Estimates from a network trained on simulations

We ran ML-r²SCAN on a-HfSiO₄ with a Pb₃Sn metal gate (remark: a learned potential made the glass; this method failed a lab check) and found that its WF_eff is 4.3 eV.
We ran ML-r²SCAN on a-ZrO₂ with a CaIn metal gate, with 7 O/nm² at the interface (remark: a learned potential made the glass; this method failed a lab check) and found that its WF_eff is 3.8 eV.